Neural-network predictions for materials that may not exist:

We ran ML-r2SCAN+rVV10 on Cs3KBi2O5 in Cm and found that its electron band mass is 1.6 m0.

We ran ML-r²SCAN on Ra2SrCaCr4O16 in P-1 and found that its ion-clamped dielectric constant is 3.4.

When the Pb (111)/SrF₂ (110) (fluorite type) interface is calculated with ML-r2SCAN+rVV10 with HSE06 band edges, the n-type barrier height is 3.9 eV.

We ran ML-r2SCAN+rVV10 with HSE06 band edges on the V (110)/BaWO₄ (101) (scheelite type) interface and found that its n-type barrier height is 1.1 eV.

We ran ML-HSEsol on LaB₃O₆ in R3, rhombohedral and found that its predicted band-gap energy is 7.2 eV.

When amorphous Pb53Mn24Sr23 oxide is calculated with ML-r2SCAN+rVV10 (remark: a learned potential made the glass), the formation energy relative to the pure elements is -1.7 eV per atom.

We ran ML-r2SCAN+U on a neutral Vac_{P} center in BaSnP₂O₇ in P-1, triclinic (P-rich regime) and found that its E_f is 9.4 eV.

When the (10-12) surface of BaSr2Y6O12 in P-6 (from the bulk band edges) is calculated with ML-r²SCAN, the valence band maximum below the vacuum level is 4.4 eV.

We ran ML-GGA-PBEsol on DyPtGe₂ (dysprosium platinum germanide) in Immm, orthorhombic and found that its shear modulus G is 59 GPa.

We ran ML-r²SCAN on a dilute Ge solute in Zn in Fd-3m and found that its heat of solution with respect to the pure elemental solute is 0.6 eV.

When amorphous Si52Pt43Mg5 oxide is calculated with ML-r²SCAN (remark: a learned potential made the glass), the ε(0) is 7.0.

When amorphous Ba55Se10S28Te7 is calculated with ML-r2SCAN+rVV10 (remark: a learned potential made the glass), the ρ is 4.9 g/cc.

When Al (110)/monolayer SnO is calculated with ML-r2SCAN+rVV10 with HSE06 band edges (remark: this method failed a lab check), the n-type barrier height is 1.6 eV.

We ran ML-r2SCAN with HSE06 band edges on a Vac_{Se} center in Y₃In₅Se₁₂ (yttrium indium selenide) in C2/m, monoclinic (under the most favorable growth conditions for the defect) (remark: further charges may be stable) and found that its defect formation energy at mid-gap is 0.7 eV.

When HfTeSe in P1 is calculated with ML-r2SCAN+rVV10, the predicted band-gap energy is 0.1 eV.

We ran ML-r²SCAN on LiAg₇Cr₈Hf₈Se₃₂ (20-1) in Fmm2, orthorhombic and found that its surface energy per unit area is 0.5 J/m².